# Predictions of a model fitted to DFT for materials that may not exist

ML-DFT-r2SCAN predicts that InSi₄P (space group No. 5) (temperature: 300) has a mean lattice thermal conductivity with one isotope of each element at 300 K by the Boltzmann equation in r2SCAN of 16 W/(m K). ML-HSE06+SOC gives Al₀.₁₂₅Ga₀.₈₇₅Sb/In₀.₂₅Al₀.₇₅As₀.₂₅Sb₀.₇₅ (substrate: GaSb(110)) (remark: this method failed a lab check) an electron barrier from the first layer into the second of 0.3 eV. ML-DFT-r2SCAN predicts that amorphous Fe75P17C8 (remark: a learned potential made the glass) has a density of 7.1 g/cm³. ML-DFT-r2SCAN predicts that ReCu₁₆B₁₅S₃₂ (space group No. 81) has an electronic permittivity by r2SCAN of 9.